# Estimates from a network trained on simulations for materials that may not exist (not simulated directly)

amorphous Si46Sb21Te33 (at.%)
functional: ML-r²SCAN+rVV10
remark: a learned potential made the glass
formation energy per atom (E_form): 0.11 eV per atom